Estimates for ideal, clean interfaces

## hexagonal SrPd5(0001)/tetragonal CoSn2(110)
surrogate r2SCAN+rVV10 results
work of separation W_sep: 3.49 J/m²

## cubic LuPd(110)/orthorhombic GdAlO3(001)
surrogate r2SCAN+rVV10 results
remark: this method failed a lab check: work of separation
work of separation W_sep: 1.7 J/m²

## cubic La(100)/hexagonal MgTe(10-10)
surrogate r2SCAN+rVV10 results
remark: this method failed a lab check: work of separation
work of separation W_sep: 1.17 J/m²

## Fm-3m SnF3(100) on I4/mmm Ba2SnO4(001)
surrogate r2SCAN+rVV10 results
work of separation W_sep: 0.89 J/m²

## hexagonal Hf5Al3N(10-10)/hexagonal Nb3Se4(10-10)
surrogate r2SCAN+rVV10 results
work of separation W_sep: 1.68 J/m²

## hexagonal Cd(0001)/rhombohedral KYS2(0001)
surrogate r2SCAN+rVV10 results
remark: this method failed a lab check: work of separation
work of separation W_sep: 0.27 J/m²

## cubic Rb2O(100)/cubic RuGe(100)
surrogate r2SCAN+rVV10 results
work of separation W_sep: 0.63 J/m²

## Fm-3m Na2Se(110) on P-6c2 BaTiSi3O9(0001)
surrogate r2SCAN+rVV10 results
work of separation W_sep: 0.89 J/m²

## cubic BaMoO3(100)/AlB2-type ThNi2(0001)
surrogate r2SCAN+rVV10 results
work of separation W_sep: 2.91 J/m²

## P-6m2 TaN(10-10) on P63/mmc Tm(10-10)
surrogate r2SCAN+rVV10 results
work of separation W_sep: 3.42 J/m²

## R32 Ni3Se2(11-20) on Pm-3m YPt3(100)
surrogate r2SCAN+rVV10 results
work of separation W_sep: 3.33 J/m²

## rhombohedral Ni3C(01-12)/fcc Cu(100)
surrogate r2SCAN+rVV10 results
work of separation W_sep: 3.9 J/m²

## Pm-3n Nb3Sn(110) on Pnnm Zr2Se(100)
surrogate r2SCAN+rVV10 results
work of separation W_sep: 2.64 J/m²

## hexagonal LaCu2(0001)/cubic KCl(100)
surrogate r2SCAN+rVV10 results
remark: this method failed a lab check: work of separation
work of separation W_sep: 0.32 J/m²

## Fm-3m LaTe(100) on P63/mmc Hf(0001)
surrogate r2SCAN+rVV10 results
work of separation W_sep: 1.82 J/m²

## F-43m NiMnSb(100) on Cmcm LaRh(010)
surrogate r2SCAN+rVV10 results
work of separation W_sep: 2.82 J/m²

## Fd-3m PrMg2(111) on Fm-3m TbTe(100)
surrogate r2SCAN+rVV10 results
work of separation W_sep: 1.34 J/m²

## P4/nmm Ta2Se(001) on Fm-3m Yb(110)
surrogate r2SCAN+rVV10 results
work of separation W_sep: 1.06 J/m²

## cubic TiRu(110)/C15 NdPt2(110)
surrogate r2SCAN+rVV10 results
work of separation W_sep: 3.88 J/m²

## Sr(001) on Ni2Si(100) (Co2Si structure)
surrogate r2SCAN+rVV10 results
remark: this method has passed no lab check, and failed one on pairs that react
work of separation W_sep: 2.11 J/m²

## CsCl-type TmTl(110)/orthorhombic SiSe2(110)
surrogate r2SCAN+rVV10 results
remark: this method failed a lab check: work of separation
work of separation W_sep: 1.01 J/m²

## trigonal Pd3P2S8(0001)/fluorite CaF2(111)
surrogate r2SCAN+rVV10 results
work of separation W_sep: 0.12 J/m²

## Cr(110) on an α-silicon nitride-type Si3N4(0001) substrate
surrogate r2SCAN+rVV10 results
remark: this method failed its lab check
work of separation W_sep: 3.16 J/m²

## hexagonal SrAg5(0001)/hexagonal Mg(0001)
surrogate r2SCAN+rVV10 results
work of separation W_sep: 1.74 J/m²

## tetragonal WB(001)/monoclinic Ta2Te3(20-1)
surrogate r2SCAN+rVV10 results
work of separation W_sep: 0.94 J/m²

## β′-NbRu(101)/α2-Ti3Al(10-10)
surrogate r2SCAN+rVV10 results
work of separation W_sep: 4.36 J/m²

## cubic YPo(100)/cubic Y2Ti2O7(100)
surrogate r2SCAN+rVV10 results
remark: this method failed a lab check: work of separation
work of separation W_sep: 1.21 J/m²

## bcc Na(110)/tetragonal CoGa3(111)
surrogate r2SCAN+rVV10 results
work of separation W_sep: 1.24 J/m²

## fcc Co(111)/trigonal TiSe2(0001)
surrogate r2SCAN+rVV10 results
work of separation W_sep: 1.36 J/m²

## C49 ZrSi2(010)/monoclinic TaSb2(10-1)
surrogate r2SCAN+rVV10 results
work of separation W_sep: 2.06 J/m²

## P-6m2 ZrTe(10-10) on Pbca PdS2(001)
surrogate r2SCAN+rVV10 results
remark: this method failed a lab check: work of separation
work of separation W_sep: 0.4 J/m²

## P42/mnm IrO2(101) on R-3m SmSI(0001)
surrogate r2SCAN+rVV10 results
remark: this method failed a lab check: work of separation
work of separation W_sep: 0.38 J/m²